Compound	Space group	Theory	Result
MnGe2Se4	Pm	ML-r²SCAN, quasi-harmonic to first order	mean linear thermal expansion at 300 K by r2SCAN 14.2 10⁻⁶/K
Cr7C5	Pnma	ML-r²SCAN, quasi-harmonic to first order	mean linear thermal expansion at 300 K by r2SCAN 6.6 10⁻⁶/K
MnRh5Zn2	I4/mmm	ML-DFT (r2SCAN)	mean linear thermal expansion at 300 K 10.6 ppm/K
Hf12AlV15In9W3	P4/mmm	ML-DFT (r2SCAN)	mean linear thermal expansion at 300 K 8.4 ppm/K
CaY2Al10Zn4Ni	Pmma	ML-r²SCAN, quasi-harmonic to first order	mean linear thermal expansion at 300 K by r2SCAN 13.5 10⁻⁶/K
SnAl	Pm-3m	ML-DFT (r2SCAN)	mean linear thermal expansion at 300 K 22.2 ppm/K
Br4Al5	P63/mmc	ML-DFT (r2SCAN)	mean linear thermal expansion at 300 K 20.9 ppm/K
Ni3Ge	Pm-3m	ML-r²SCAN, quasi-harmonic to first order	mean linear thermal expansion at 300 K by r2SCAN 12.2 10⁻⁶/K
Gd4ZrWS5O6	Cmcm	ML-DFT (r2SCAN)	mean linear thermal expansion at 300 K 9.1 ppm/K
Sr12Cu3Ag3As8P2	P-1	ML-r²SCAN+rVV10	mean linear thermal expansion at 300 K 14.0 ppm/K
Sm2MgS4	Fd-3m	ML-r²SCAN+rVV10, quasi-harmonic to first order	mean linear thermal expansion at 300 K by r2SCAN 6.7 10⁻⁶/K
Ba3I2O8	Cm	ML-DFT (r2SCAN)	mean linear thermal expansion at 300 K 17.2 ppm/K